# Learned estimates of DFT results for possibly hypothetical materials (not calculations)

Q: What does ML-r2SCAN+rVV10 give for HfNCl [No. 166] (remark: without LO-TO splitting)?
A: The highest zone-center phonon frequency is 653 cm-1.